# Estimates from a network trained on simulations for real and hypothetical materials (not simulated directly)

Compound & Symmetry & Method & Shear modulus [GPa] \\
\hline
NiMg₂B₁₃N₁₅ & R3m & ML-r2SCAN & 188 \\
Ni₄Y₉La₃ & Cmc2₁ & ML-r2SCAN & 16.6 \\